formula & symmetry & case & theory & E_vac − E_VBM [eV] \\
\hline
YIr(BO3)2 & R-3 & (01-12) surface plane, from the bulk band edges & ML-HSE & 6.7 \\
BiSc3O6 & P2 & (110) surface plane, from the bulk band edges & ML-r²SCAN+rVV10 & 5.3 \\